tetragonal SrRhO4 (I4_1md) was studied in ML-DFT-r2SCAN, where its absorptive part of the interband relative permittivity at 2 eV equals 8.1.
Within ML-DFT-r2SCAN, orthorhombic Ru5Pd3Ir2Zn5Nb5 (Pccm) is found to have an absorptive part of the interband relative permittivity at 2 eV of 35.9.
Ca2Pt2ZnAl (Ibam) was studied in ML-DFT-r2SCAN, where its absorptive part of the interband relative permittivity at 2 eV equals 15.2.
SrIr2GeP (I4mm) was studied in ML-DFT-r2SCAN, where its absorptive part of the interband relative permittivity at 2 eV equals 14.9.
Within ML-DFT-r2SCAN, tetragonal Al6Ga2Sr (P4/mmm) is found to have an absorptive part of the interband relative permittivity at 2 eV of 41.8.
Within ML-DFT-r2SCAN, tetragonal SnAu2Sr2 (P4/mbm) is found to have an absorptive part of the interband relative permittivity at 2 eV of 12.1.
monoclinic Pd4Ga20Sc3La (Pm) was studied in ML-DFT-r2SCAN, where its absorptive part of the interband relative permittivity at 2 eV equals 32.1.
Within ML-DFT-r2SCAN, Au3InAs4 (Cm) is found to have an absorptive part of the interband relative permittivity at 2 eV of 15.6.
Within ML-DFT-r2SCAN, monoclinic In2Zn2Co3 (C2/m) is found to have an absorptive part of the interband relative permittivity at 2 eV of 20.0.
Within ML-DFT-r2SCAN, orthorhombic Ga3Au2Y3 (Cmcm) is found to have an absorptive part of the interband relative permittivity at 2 eV of 13.8.
monoclinic Zn5Au4Al2 (P2/m) was studied in ML-DFT-r2SCAN, where its absorptive part of the interband relative permittivity at 2 eV equals 25.8.
Within ML-DFT-r2SCAN, hexagonal Al2BeLa6 (P-62m) is found to have an absorptive part of the interband relative permittivity at 2 eV of 23.2.
Pt2Mg (P-62m) was studied in ML-DFT-r2SCAN, where its absorptive part of the interband relative permittivity at 2 eV equals 20.5.
Within ML-DFT-r2SCAN, hexagonal In6Ti6Zr (P6/mmm) is found to have an absorptive part of the interband relative permittivity at 2 eV of 18.4.
Within ML-DFT-r2SCAN, Y2Rh3Sb (P63/mmc) is found to have an absorptive part of the interband relative permittivity at 2 eV of 24.0.
Within ML-DFT-r2SCAN, tetragonal IrTi2Ta (P4_2/mmc) is found to have an absorptive part of the interband relative permittivity at 2 eV of 33.4.
Within ML-DFT-r2SCAN, tetragonal Ag2Zn2Ca (I4/mmm) is found to have an absorptive part of the interband relative permittivity at 2 eV of 7.5.
tetragonal Ta2ZrYC4 (I4/mmm) was studied in ML-DFT-r2SCAN, where its absorptive part of the interband relative permittivity at 2 eV equals 11.6.
Within ML-DFT-r2SCAN, orthorhombic GaTiNi2 (Pmmn) is found to have an absorptive part of the interband relative permittivity at 2 eV of 22.2.
Within ML-DFT-r2SCAN, Pt8Zn2P (R3) is found to have an absorptive part of the interband relative permittivity at 2 eV of 25.1.
tetragonal WIrMo3Co8Ta9 (P4/mmm) was studied in ML-DFT-r2SCAN, where its absorptive part of the interband relative permittivity at 2 eV equals 28.0.
tetragonal CoCuGe3 (I4mm) was studied in ML-DFT-r2SCAN, where its absorptive part of the interband relative permittivity at 2 eV equals 26.4.
tetragonal Pt2CoTi (I4/mmm) was studied in ML-DFT-r2SCAN, where its absorptive part of the interband relative permittivity at 2 eV equals 32.2.
Within ML-DFT-r2SCAN, Zr12Si12Pd5Pt (P21/c) is found to have an absorptive part of the interband relative permittivity at 2 eV of 21.0.
trigonal Al2GaAg2 (P-3m1) was studied in ML-DFT-r2SCAN, where its absorptive part of the interband relative permittivity at 2 eV equals 23.8.
Within ML-DFT-r2SCAN, orthorhombic ZnPd2Ca8 (Immm) is found to have an absorptive part of the interband relative permittivity at 2 eV of 6.9.
Pr2Rh2Cu (Cmce) was studied in ML-DFT-r2SCAN, where its absorptive part of the interband relative permittivity at 2 eV equals 21.9.
monoclinic SnNi2La8 (C2/m) was studied in ML-DFT-r2SCAN, where its absorptive part of the interband relative permittivity at 2 eV equals 21.3.
Within ML-DFT-r2SCAN, tetragonal Al2Mg9Pt (I4_1/amd) is found to have an absorptive part of the interband relative permittivity at 2 eV of 24.4.
tetragonal Ga3Co4Sc (P4/mmm) was studied in ML-DFT-r2SCAN, where its absorptive part of the interband relative permittivity at 2 eV equals 20.0.
tetragonal Ni2Ca (I4_1/amd) was studied in ML-DFT-r2SCAN, where its absorptive part of the interband relative permittivity at 2 eV equals 16.7.
Within ML-DFT-r2SCAN, tetragonal Cr2BaC2 (I4/mmm) is found to have an absorptive part of the interband relative permittivity at 2 eV of 11.8.